Output of a DFT surrogate for possibly hypothetical materials:

## monolayer palladium diselenide/platinum(110)
ML-r²SCAN+rVV10 results
unrelaxed work of adhesion: 2.01 J m⁻²

## monolayer α-In<sub>2</sub>Se<sub>3</sub> (octahedral indium down)/palladium(111)
ML-r²SCAN+rVV10 results
unrelaxed work of adhesion: 1.64 J m⁻²

## monolayer SnSe2 on VN(100)
ML-r²SCAN+rVV10 results
unrelaxed work of adhesion: 0.88 J m⁻²

## monolayer α-In<sub>2</sub>Se<sub>3</sub> (tetrahedral indium down)/aluminum(100)
ML-r²SCAN+rVV10 results
unrelaxed work of adhesion: 0.29 J m⁻²

## monolayer germanium selenide/molybdenum disilicide (110)
ML-r²SCAN+rVV10 results
unrelaxed work of adhesion: 1.45 J m⁻²

## monolayer bismuth telluride/indium(001)
ML-r²SCAN+rVV10 results
unrelaxed work of adhesion: 0.42 J m⁻²

## monolayer zirconium trisulfide/AuIn<sub>2</sub>(111)
ML-r²SCAN+rVV10 results
unrelaxed work of adhesion: 0.45 J m⁻²

## monolayer palladium disulfide/tungsten disilicide (110)
ML-r²SCAN+rVV10 results
unrelaxed work of adhesion: 1.85 J m⁻²

## monolayer molybdenum disulfide/palladium ditelluride
ML-r²SCAN+rVV10 results
unrelaxed work of adhesion: 0.28 J m⁻²

## monolayer MoSSe (S side down)/zirconium(0001)
ML-r²SCAN+rVV10 results
unrelaxed work of adhesion: 3.19 J m⁻²

## monolayer gallium selenide/tantalum(100)
ML-r²SCAN+rVV10 results
unrelaxed work of adhesion: 5.36 J m⁻²

## monolayer arsenene/Td-WTe<sub>2</sub>
ML-r²SCAN+rVV10 results
unrelaxed work of adhesion: 0.26 J m⁻²

## monolayer α-In<sub>2</sub>Se<sub>3</sub> (tetrahedral indium down)/purple plague (111)
ML-r²SCAN+rVV10 results
unrelaxed work of adhesion: 0.49 J m⁻²

## monolayer zirconium nitride chloride/palladium(100)
ML-r²SCAN+rVV10 results
unrelaxed work of adhesion: 0.57 J m⁻²

## monolayer palladium disulfide/antimony(01-12)
ML-r²SCAN+rVV10 results
unrelaxed work of adhesion: 0.36 J m⁻²

## monolayer tungsten disulfide/titanium nitride (100)
ML-r²SCAN+rVV10 results
unrelaxed work of adhesion: 0.66 J m⁻²

## monolayer palladium diselenide/tantalum disulfide
ML-r²SCAN+rVV10 results
unrelaxed work of adhesion: 0.31 J m⁻²

## monolayer MoSSe (S side down) on Ir(100)
ML-r²SCAN+rVV10 results
unrelaxed work of adhesion: 1.89 J m⁻²

## monolayer zirconium diselenide/1T-TaSe<sub>2</sub>
ML-r²SCAN+rVV10 results
unrelaxed work of adhesion: 0.27 J m⁻²

## monolayer InSe on Re(0001)
ML-r²SCAN+rVV10 results
unrelaxed work of adhesion: 2.33 J m⁻²

## monolayer antimonene on Pb(110)
ML-r²SCAN+rVV10 results
unrelaxed work of adhesion: 0.45 J m⁻²

## monolayer hafnium diselenide/titanium nitride (110)
ML-r²SCAN+rVV10 results
unrelaxed work of adhesion: 1.35 J m⁻²

## monolayer hafnium diselenide/palladium(111)
ML-r²SCAN+rVV10 results
unrelaxed work of adhesion: 1.23 J m⁻²

## monolayer WSi<sub>2</sub>N<sub>4</sub>/tantalum diselenide
ML-r²SCAN+rVV10 results
unrelaxed work of adhesion: 0.31 J m⁻²

## monolayer InSe on Zn(0001)
ML-r²SCAN+rVV10 results
unrelaxed work of adhesion: 0.35 J m⁻²

## monolayer MoSi<sub>2</sub>N<sub>4</sub>/Ti<sub>2</sub>CCl<sub>2</sub>
ML-r²SCAN+rVV10 results
unrelaxed work of adhesion: 0.29 J m⁻²

## monolayer arsenene on Co(0001)
ML-r²SCAN+rVV10 results
unrelaxed work of adhesion: 1.54 J m⁻²

## monolayer TiS3 on IrTe2
ML-r²SCAN+rVV10 results
unrelaxed work of adhesion: 0.33 J m⁻²

## monolayer bismuth selenide/ruthenium(10-11)
ML-r²SCAN+rVV10 results
unrelaxed work of adhesion: 4.14 J m⁻²

## monolayer WSSe (Se side down) on ZrSiTe
ML-r²SCAN+rVV10 results
unrelaxed work of adhesion: 0.29 J m⁻²

## monolayer α-In2Se3 (octahedral In down) on Ga(010)
ML-r²SCAN+rVV10 results
unrelaxed work of adhesion: 1.82 J m⁻²

## monolayer bismuth oxybromide/iron(110)
ML-r²SCAN+rVV10 results
unrelaxed work of adhesion: 0.62 J m⁻²